Learned estimates of DFT results (not first-principles results).

| formula | space group | case | functional | remark | result |
|---|---|---|---|---|---|
| PtTi2O6 | Pnnm | interstitial O (O(i)) | ML-r²SCAN with HSE06 band edges | further charges may be stable | (+/0) thermodynamic transition level above the valence band edge 0.9 eV |
| Ba2CdWO6 | C2/m | - | ML-DFT-r2SCAN | - | shear elastic modulus 43 GPa |
| Mg2TaInW2O11 | Cc | - | ML-r²SCAN+U | - | effective mass (holes) 6 m_e |
| two-layer NbFePo3 | - | - | ML-r²SCAN+rVV10 | this method failed a lab check | energy per unit area required to separate the layers 0.33 J m⁻² |
| Cd2ZnSe3 | Imm2 | (100) surface plane | ML-r²SCAN+rVV10 | - | ionization potential (IP) 6.0 eV |
| NaBa2Ga2Ge2N2 | P-3m1 | (0001) surface plane | ML-r²SCAN+rVV10 | - | surface energy per unit area 0.5 J m⁻² |
| Ga0.5625In0.4375Sb/InAs on a (001) InAs substrate | - | - | ML-HSE06 with spin–orbit coupling | this method failed a lab check | Ev(first layer) - Ev(second layer) 0.8 eV |
| Mg4Zn3Hg2Te9 | Cm | - | ML-r²SCAN+rVV10 | - | average electron effective mass 0.15 m_e |
| Sc3Ti | P6_3/mmc | (0001) surface plane | ML-DFT-r2SCAN | - | energy of adsorption of NH3 (r²SCAN meta-GGA) -1.2 eV |
| Si6O9N2 | R-3c | - | ML-DFT-HSE06 | - | estimated E_gap 6.7 eV |
| MgPdO | P4/mmm | - | ML-DFT-r2SCAN | - | bulk modulus B 150 GPa |
| NbAg | Cmme | (001) surface plane | ML-DFT-r2SCAN | - | Ead of N using r²SCAN 1.8 eV |
| 1L-antimonene supported on Ag (111) | - | - | ML-r²SCAN+rVV10 | - | unrelaxed work of separation W_sep 0.9 J m⁻² |
| Ba2Ru3O8 | C2/m | - | ML-r²SCAN and HSE06 | - | static εr 14 |
| Bi5Cu | Cmmm | Bi and Cu on each other's sites, charge: 0 | ML-DFT-r2SCAN | - | site-exchange energy for two neighboring atoms 0.8 eV |
| a-Si-Ge-Al-O (cation ratio Si:Ge:Al = 68:28:4) | - | - | ML-r²SCAN+rVV10 | a learned potential made the glass | mass density 2.6 g/cm3 |